Estimates for ideal, clean interfaces

{"formula": "SiO2(01-11) (P3_221) on top of Rb2O(100) (Fm-3m)", "xc": "surrogate r2SCAN+rVV10", "work of separation [J m⁻²]": 0.86}
{"formula": "Nb5Ge3(110) (I4/mcm) on top of TaS2(0001) (P6_3/mmc)", "xc": "surrogate r2SCAN+rVV10", "work of separation [J m⁻²]": 2.05}
{"formula": "Al(111) on TiSi-ended Ti5Si3(10−11) (Mn5Si3 structure)", "xc": "surrogate r2SCAN+rVV10", "remark": "this method has passed no lab check, and failed one on pairs that react", "work of separation [J m⁻²]": 2.5}
{"formula": "FeRh(100) (Pm-3m) on top of RbLuS2(10-14) (R-3m)", "xc": "surrogate r2SCAN+rVV10", "remark": "this method failed a lab check: work of separation", "work of separation [J m⁻²]": 1.46}
{"formula": "Fm-3m CsF(100) on P4/nmm ThOSe(001)", "xc": "surrogate r2SCAN+rVV10", "work of separation [J m⁻²]": 0.29}
{"formula": "FeNi(001) (P4/mmm) on top of LiGa(110) (Fd-3m)", "xc": "surrogate r2SCAN+rVV10", "work of separation [J m⁻²]": 2.81}
{"formula": "TiSi2(010) (Fddd) on top of Au(100) (Fm-3m)", "xc": "surrogate r2SCAN+rVV10", "work of separation [J m⁻²]": 2.81}
{"formula": "TaN(10-10) (P-62m) on top of Pt(100) (Fm-3m)", "xc": "surrogate r2SCAN+rVV10", "work of separation [J m⁻²]": 4.55}